Estimated by a model fitted to DFT

Compound, Method, Remark, W_sep [J m-2]
Pd4Se (100) [P-421c] deposited on ZnSe (110) [F-43m], ML-estimated r2SCAN+rVV10, this method failed a lab check: work of separation, 1.53
TiAlN2 (001) [P4/mmm] [rock salt (100)] deposited on Cd (10-11) [P63/mmc], ML-estimated r2SCAN+rVV10, -, 1.22